Estimates, from a fitted model

Columns: ML-estimated melting point T_m [kelvin]; ML-estimated formation enthalpy [eV/atom]; ML-estimated bulk modulus B [GPa]; ML-estimated thermal conductivity [W/(m K)]
Gd<sub>26</sub>Tl<sub>9</sub>Ru<sub>8</sub> 1227, -0.46, 62, 1.51
cubic Na<sub>0.06</sub>Pb<sub>0.94</sub>S (#225) 1274, -0.53, 51, 1.39
CaAl2Sc2 1403, -0.40, 57, 27.3
AlOF 1807, -3.7, 156, 25.0
CaY<sub>6</sub>TiRe<sub>2</sub>O<sub>19</sub> 1863, -3.2, 143, 2.20
AsF3 299, -2.2, 9.1, 1.29
S<sub>23</sub>O<sub>6</sub> 377, -0.33, 9.3, 2.44
Yb3Pd (Fm-3m) 995, -0.51, 34.6, 4.07
KSrY<sub>3</sub>Ir<sub>2</sub>O<sub>10</sub> 1845, -2.6, 145, 2.29
Pt0.4Os0.6 2448, 0.05, 349, 61
Zn<sub>2</sub>F<sub>5</sub> 878, -2.4, 55, 4.03
K<sub>9</sub>Er<sub>3</sub>PbIBr<sub>19</sub> 860, -1.9, 14.1, 0.404
Rb<sub>2</sub>HfO<sub>3</sub> 1561, -2.8, 57, 1.68
NbNi<sub>5</sub> 1603, -0.22, 212, 27.7
MoSe<sub>3</sub> 1093, -0.49, 35.5, 5.0
Re<sub>3</sub>S<sub>7</sub>I<sub>7</sub> 721, -0.25, 18.3, 1.80